Estimates, from a fitted model

ML-estimated band gap [eV]
Pt₀.₁₅Na₀.₈₅SnAs (platinum sodium tin arsenide) | 0.67
Ba₂As₁.₃₁Bi₀.₆₉Se₅ | 1.23
AsAl₀.₃₉Ga₀.₆₁Mg₂ | 1.11
CsTl₆In₃S₈ (cesium thallium indium sulfide) | 2.08
H5AuO2F4 (space group P21/c) | 3.40
CuBr1.6F0.4 (space group C2/m) | 1.79
Ba2SmTaAu0.02O5.98 | 4.26
BaLi₂GeTe₄ | 1.20